All values below are estimates from a machine-learned model of what the named method would give, not calculations or measurements. Some random noise has been added.

Evaluating the segregation energy (final minus initial energy as the dopant leaves the semiconductor interior for the best interface site) for Al at an interstitial site at the Si(001) face beneath a layer of a-CaO (remark: an idealized interface; a learned potential made the glass) with estimated r2SCAN gives -0.4 eV.
At the estimated r2SCAN level, the interface segregation energy for Be on the Ge sublattice placed at the Ir-on-Ge(001) interface (remark: an idealized interface) is -1.2 eV.
Next is substitutional Te at the buried interface of RhGa-covered Si(111) (remark: an idealized interface), where estimated r2SCAN puts the segregation energy per dopant atom at -1.7 eV.
For the interfacial dopant segregation energy for a single C interstitial placed at the WSi$_2$-on-Si(001) interface (remark: an idealized interface), the estimated r2SCAN value is -2.3 eV.
Modelling YIn$_3$ on Si(110) with an extra Pt atom between lattice sites at the interface (remark: an idealized interface) with estimated r2SCAN, one finds that the segregation energy per dopant atom is -3.0 eV.
For the segregation energy of an interface between a-Sc$_{0.6}$La$_{0.4}$O$_{1.5}$ and Si(001) containing an extra B atom between lattice sites (remark: an idealized interface; a learned potential made the glass), estimated r2SCAN yields about -3.6 eV.
Applied to Ni on Si(001) with a single S atom replacing Si at the interface (remark: an idealized interface), estimated r2SCAN gives the dopant segregation energy (best interface site relative to the semiconductor interior, negative if the interface is preferred) as -2.0 eV.
For the segregation energy per dopant atom of the Nb (bcc)/SiGe(001) interface with one Sn atom in place of a host Si atom (remark: an idealized interface), estimated r2SCAN yields -0.2 eV.
With exchange and correlation described by estimated r2SCAN, the interface segregation energy (referenced to the dopant inside the semiconductor, negative if the best interface site attracts it) for Be on the Si sublattice at the interface of Si(001) with an overlayer of Ti$_2$Ga$_3$ (remark: an idealized interface) is about -1.8 eV.
For reference, the estimated r2SCAN segregation energy (energy change on moving the dopant from inside the semiconductor to its most stable interface site) for substitutional Sn on the Si site at the Si(001) face beneath a layer of a-Zr$_{0.9}$Al$_{0.1}$O$_{1.95}$ (remark: an idealized interface; a learned potential made the glass) is -0.1 eV.
If estimated r2SCAN is used for C at an interstitial site where In meets Ge(001) (remark: an idealized interface), the resulting segregation energy (final minus initial energy as the dopant leaves the semiconductor interior for the best interface site) is -2.0 eV.
The value we adopt for the estimated r2SCAN segregation energy per dopant atom of a single Al atom replacing Si at the boundary between Si(001) and a film of BaGe (relaxed from COD 2311050) (remark: an idealized interface) is -0.79 eV.
Note that the estimated r2SCAN best-site segregation energy for the Ni interstitial at an interface site in the La/Si(110) stack (remark: an idealized interface) is -1.60 eV.
The estimated r2SCAN value of the best-site segregation energy (interface minus semiconductor interior) for substitutional Sb on the Si site at the junction of MoN (rock salt) and Si(110) (remark: an idealized interface) is -0.8 eV.
System: vanadium at an interstitial site where HfW$_2$ meets Si(110) (remark: an idealized interface); functional: estimated r2SCAN; segregation energy: -2.7 eV.
The estimated r2SCAN minimum segregation energy (interface minus semiconductor interior, at the most favourable site) for Te occupying one Ge site sitting between the Au film and the Ge(110) surface (remark: an idealized interface) is -2.1 eV.
